Formula & Symmetry & Method & Lowest plasmon [eV] \\
\hline
tetragonal Ca3PtZn2 & P4/mmm & ML-r²SCAN & 11.0 \\
rhombohedral La2ZrCo & R3m & ML-r2SCAN+rVV10 & 11.1 \\
SrMg4Ag & P-62m & ML-r²SCAN & 9.4 \\
monoclinic La8As3S4 & C2/m & ML-r²SCAN & 11.9 \\
ZrZn3In & Cmcm & ML-r²SCAN & 13.7 \\
rhombohedral Y3ZrNiGe4 & R32 & ML-r²SCAN & 15.7 \\
Ir3Al2Sr2 & C2/m & ML-r2SCAN+rVV10 & 13.2 \\
orthorhombic Te2CrSe3 & Immm & ML-r2SCAN+rVV10 & 18.1 \\
triclinic La2Rh3C2 & P1 & ML-r²SCAN & 11.8 \\
orthorhombic LaCa2GaMg & Pmm2 & ML-r²SCAN & 10.7 \\
hexagonal PtGa3 & P63/mmc & ML-r²SCAN & 15.6 \\
orthorhombic PdPtCuMg & Pmmm & ML-r²SCAN & 15.7 \\
hexagonal SrZr5 & P6/mmm & ML-r²SCAN & 11.7 \\
Ba3Ca6Gd2Sc3Fe6Pt3 & Imm2 & ML-r²SCAN & 9.7 \\
LiNb4Si3 & I4/mcm & ML-r²SCAN & 19.8 \\
SmPd5Si & P4/mmm & ML-r²SCAN & 11.6 \\